Machine-learning estimates, not calculations

Cmcm ZrGe2(010) on Pm-3m YMg(110) | estimated r2SCAN+rVV10 | work of separation: 2.89 J/m²
Pm3̄m TiRe (110) covered by P6/mmm ScB₂ (101̄1) | estimated r2SCAN+rVV10 | work of separation: 4.49 J/m²
Pm3̄m CoGa (110) covered by Pnnm Pd₂B (110) | estimated r2SCAN+rVV10 | work of separation: 2.59 J/m²
P42/mnm TiO2(101) on P-3m1 CaMg2Sb2(10-11) | estimated r2SCAN+rVV10 | work of separation: 0.93 J/m²
I4/mmm KAgO(101) on P3221 SiO2(10-10) | estimated r2SCAN+rVV10 | work of separation: 1.91 J/m²
Pa-3 CuS2(100) on P4/mmm CuAu(110) | estimated r2SCAN+rVV10 | work of separation: 1.24 J/m²
I4/mcm CoSn₂ (101) covered by P4/mmm TiAlN₂ (001) [rock salt (100)] | estimated r2SCAN+rVV10 | work of separation: 1.61 J/m²
Fm-3m Al(111) on P63/mmc Ho(10-11) | estimated r2SCAN+rVV10 | work of separation: 2.5 J/m²